1. In9Ti5Ge6 in P21, monoclinic: ML-GGA-PBEsol estimated band gap 0.00 eV
2. F-43m ErAuSn(100) on Fm-3m SrSe(100): ML-r2SCAN+rVV10 with HSE06 band edges (remark: 4f levels left out) valence offset (film less substrate) 2.55 eV
3. ZnTi2ZrN in Cm, monoclinic: ML-GGA-PBEsol phonon-limited resistivity at 300 K 63 μΩ cm
4. non-crystalline Fe-Al-B (16 at.% Al and 13 at.% B, balance Fe): ML-r2SCAN meta-GGA (remark: a learned potential made the glass) density 6.62 g/cm³
5. V5As4 in I4/m: ML-r2SCAN meta-GGA phonon-limited resistivity at 300 K 74 μΩ cm
6. Au(111)/CeO2(111) (fluorite type) interface: ML-r2SCAN+rVV10 with HSE06 band edges electron barrier 0.99 eV
7. amorphous Sr75Co25 oxynitride with 58% N: ML-r2SCAN+rVV10 (remark: a learned potential made the glass) Young's modulus 48.2 GPa
8. MnYRbSe3 in Cmcm, orthorhombic: ML-r2SCAN+rVV10 mean lattice thermal conductivity with one isotope of each element at 300 K by the Boltzmann equation in r2SCAN 1.60 W/(m K)
9. β-(AlxGa1−x)2O3 (x = 0.625)–β-Al0.75In0.5Ga0.75O3 heterointerface, coherently strained to (001)-oriented β-Al1.25Ga0.75O3: an ML model of a dielectric-dependent hybrid+SOC (remark: this method failed a lab check) hole barrier from the first layer into the second -0.44 eV
10. PrSeCl in P4/nmm: ML-r2SCAN+rVV10 formation energy -2.50 eV/atom
11. BiGaPd(110) slab in F-43m, cubic: ML-RPBE adsorption energy of N by RPBE 1.27 eV
12. Ga2Ba(02-21) slab in R-3m, rhombohedral: ML-RPBE adsorption energy of HCOO by RPBE -2.52 eV
13. KSb3O4Br2 in Amm2, orthorhombic: ML-GW (G₀W₀@r2SCAN) estimated band gap 3.38 eV
14. TaScBa2O6 in Fm-3m, cubic, substitutional Br impurity at the O site: ML-r2SCAN with HSE06 band edges (remark: further charges may be stable) transition level above valence band (+1/0) 4.54 eV
15. amorphous La63Zr21Hf16 oxide: ML-r2SCAN meta-GGA (remark: a learned potential made the glass) static dielectric constant 24.8
16. Ta-S-In glass (24 at.% S and 20 at.% In, balance Ta): ML-r2SCAN+rVV10 (remark: a learned potential made the glass) formation energy -0.26 eV/atom
17. In2AgLiTe4 in I-4, tetragonal: ML-r2SCAN meta-GGA bulk modulus 33.5 GPa
18. Al3YGe3 in Cmc21, orthorhombic: ML-r2SCAN meta-GGA bulk modulus 73 GPa
19. Pd4SrRa3Se9S3 in P42nm, tetragonal: ML-HSE06 hybrid DFT estimated band gap 1.13 eV
20. rubidium germanium tribromide (RbGeBr3) in R3m, rhombohedral, (11-20) face, from the bulk band edges: ML-r2SCAN+rVV10 ionization energy 4.94 eV
21. CrTa9RbS14 in I-4m2, tetragonal: ML-r2SCAN+rVV10 estimated band gap 0.00 eV
22. PtTlMg3NdO8 in R-3m, rhombohedral: ML-r2SCAN meta-GGA bulk modulus 147 GPa
23. F-43m AlP(110) on I41/a ZrGeO4(112): ML-r2SCAN+rVV10 (remark: this method failed a lab check) work of separation 1.75 J/m²
24. MnCdFeS4 in I41/amd, (001) surface: ML-r2SCAN meta-GGA surface energy 0.42 J/m2